Estimated by a model fitted to DFT

## RbHoSe2(10-14) grown on rhombohedral GeTe(11-20)
ML-r²SCAN+rVV10 results
work of separation: 0.46 J/m²